{"compound": "orthorhombic Ca6Ga5", "space_group": "No. 71", "method": "ML-r2SCAN", "mean imaginary part of the interband dielectric function from 800 to 2500 nm": 38.2}
{"compound": "orthorhombic DyAl2Si2", "space_group": "No. 71", "method": "ML-r2SCAN", "mean imaginary part of the interband dielectric function from 800 to 2500 nm": 29.2}
{"compound": "rhombohedral BaZr2Au4Zn", "space_group": "No. 166", "method": "ML-r2SCAN", "mean imaginary part of the interband dielectric function from 800 to 2500 nm": 35.4}
{"compound": "LaTa15Al3Ag3", "space_group": "Pm", "method": "ML-r2SCAN", "mean imaginary part of the interband dielectric function from 800 to 2500 nm": 49.3}
{"compound": "cubic Cu3AgGe3Pd2Au3", "space_group": "No. 216", "method": "ML-r2SCAN", "mean imaginary part of the interband dielectric function from 800 to 2500 nm": 33.1}
{"compound": "orthorhombic ZnIn2Si", "space_group": "No. 59", "method": "ML-r2SCAN", "mean imaginary part of the interband dielectric function from 800 to 2500 nm": 71.6}
{"compound": "hexagonal Ce5Sb3Br", "space_group": "No. 193", "method": "ML-r2SCAN+rVV10", "mean imaginary part of the interband dielectric function from 800 to 2500 nm": 18.9}
{"compound": "orthorhombic Cr5Rh6Ir", "space_group": "No. 71", "method": "ML-r2SCAN", "mean imaginary part of the interband dielectric function from 800 to 2500 nm": 71.1}
{"compound": "monoclinic VAu5BeSb3", "space_group": "No. 12", "method": "ML-r2SCAN+rVV10", "mean imaginary part of the interband dielectric function from 800 to 2500 nm": 49.5}
{"compound": "Sr2Ac2Co7Si4Ge2", "space_group": "Imm2", "method": "ML-r2SCAN", "mean imaginary part of the interband dielectric function from 800 to 2500 nm": 28.7}
{"compound": "orthorhombic Cu4Ni3Rh", "space_group": "No. 47", "method": "ML-r2SCAN", "mean imaginary part of the interband dielectric function from 800 to 2500 nm": 47.1}
{"compound": "rhombohedral Cu3Be8Zn", "space_group": "No. 160", "method": "ML-r2SCAN", "mean imaginary part of the interband dielectric function from 800 to 2500 nm": 24.4}
{"compound": "orthorhombic Ti3Ta2Rh", "space_group": "No. 65", "method": "ML-r2SCAN", "mean imaginary part of the interband dielectric function from 800 to 2500 nm": 52.9}
{"compound": "Y6AsS4", "space_group": "Cmcm", "method": "ML-r2SCAN", "mean imaginary part of the interband dielectric function from 800 to 2500 nm": 34.8}
{"compound": "orthorhombic Sr3O2N", "space_group": "No. 71", "method": "ML-r2SCAN", "mean imaginary part of the interband dielectric function from 800 to 2500 nm": 2.3}
{"compound": "Y3RhZn", "space_group": "Fmmm", "method": "ML-r2SCAN", "mean imaginary part of the interband dielectric function from 800 to 2500 nm": 40.5}
{"compound": "rhombohedral Y2MnRh4P3", "space_group": "No. 166", "method": "ML-r2SCAN", "mean imaginary part of the interband dielectric function from 800 to 2500 nm": 30.3}
{"compound": "V2CrGe", "space_group": "P21/m", "method": "ML-r2SCAN", "mean imaginary part of the interband dielectric function from 800 to 2500 nm": 40.0}
{"compound": "tetragonal Pd3TiZn4", "space_group": "No. 139", "method": "ML-r2SCAN", "mean imaginary part of the interband dielectric function from 800 to 2500 nm": 40.9}
{"compound": "monoclinic Mg2Sc2Ti4Co2Sn9", "space_group": "No. 8", "method": "ML-r2SCAN", "mean imaginary part of the interband dielectric function from 800 to 2500 nm": 35.9}
{"compound": "tetragonal ScPd2", "space_group": "No. 139", "method": "ML-r2SCAN", "mean imaginary part of the interband dielectric function from 800 to 2500 nm": 18.5}
{"compound": "MnPdO4", "space_group": "Cmmm", "method": "ML-r2SCAN+U", "mean imaginary part of the interband dielectric function from 800 to 2500 nm": 3.2}
{"compound": "hexagonal HfNbInC", "space_group": "No. 187", "method": "ML-r2SCAN", "mean imaginary part of the interband dielectric function from 800 to 2500 nm": 31.2}
{"compound": "Ru6RhSi5", "space_group": "Cmmm", "method": "ML-r2SCAN", "mean imaginary part of the interband dielectric function from 800 to 2500 nm": 25.1}
{"compound": "orthorhombic La3Rh2Cu3", "space_group": "No. 63", "method": "ML-r2SCAN", "mean imaginary part of the interband dielectric function from 800 to 2500 nm": 38.8}
{"compound": "orthorhombic Ca4Ag3Si", "space_group": "No. 25", "method": "ML-r2SCAN", "mean imaginary part of the interband dielectric function from 800 to 2500 nm": 28.8}
{"compound": "tetragonal Ti2Mo2Ni", "space_group": "No. 139", "method": "ML-r2SCAN", "mean imaginary part of the interband dielectric function from 800 to 2500 nm": 52.9}
{"compound": "TaNb2Fe8Al", "space_group": "R-3m", "method": "ML-r2SCAN", "mean imaginary part of the interband dielectric function from 800 to 2500 nm": 51.8}
{"compound": "rhombohedral Rb2Na(CO3)2", "space_group": "No. 166", "method": "ML-r2SCAN", "mean imaginary part of the interband dielectric function from 800 to 2500 nm": 0.6}
{"compound": "NbFe3Ga2", "space_group": "Pmna", "method": "ML-r2SCAN", "mean imaginary part of the interband dielectric function from 800 to 2500 nm": 41.1}
{"compound": "Y3NiPd2", "space_group": "P4/mmm", "method": "ML-r2SCAN", "mean imaginary part of the interband dielectric function from 800 to 2500 nm": 12.4}
{"compound": "tetragonal Y7MnZn2B7Rh21", "space_group": "No. 129", "method": "ML-r2SCAN", "mean imaginary part of the interband dielectric function from 800 to 2500 nm": 34.6}